Learned estimates of DFT results for real and hypothetical materials (not simulated directly):

ML-r2SCAN+rVV10 run on monoclinic Rb2Li4Sc3Bi3Se12 (space group P2) finished: hole effective mass mh* = 0.72 m₀
ML-r2SCAN+rVV10 run on Fr4KRbBr3Cl3 (space group P-3m1) finished: hole effective mass mh* = 5.7 m₀
ML-DFT (r2SCAN) run on monoclinic K3Rh(C2S4)2Cl2·4H2O (space group C2/m) finished: hole effective mass mh* = 7.8 m₀
ML-r2SCAN+rVV10 run on monoclinic Sr3(SO4)2(OH)2·H2O (space group C2/c) finished: hole effective mass mh* = 13.1 m₀
ML-r2SCAN+rVV10 run on triclinic C5H9N9O2S (space group P-1) finished: hole effective mass mh* = 9.6 m₀
ML-r2SCAN+rVV10 run on monoclinic Nd2S3 (space group C2/m) finished: hole effective mass mh* = 1.09 m₀
ML-r2SCAN+rVV10 run on orthorhombic C2H12N6O6S2Zn (space group Fdd2) finished: hole effective mass mh* = 8.8 m₀
ML-r2SCAN+rVV10 run on Gd18H26N4O10S2 (space group P-1) finished: hole effective mass mh* = 4.2 m₀